ML estimates:

Task: estimate the ML-r2SCAN result for hexagonal Cd45Sb3Sc6Sn2Sr4 (P6/mmm).
Answer: plasma frequency 3.0 eV

Q: What does ML-HSE06 give for Sr_K in rhombohedral Ag3As2K3 (R-3m) (remark: further charges may be stable)?
A: The (+/0) charge transition level above the VBM is 1.6 eV.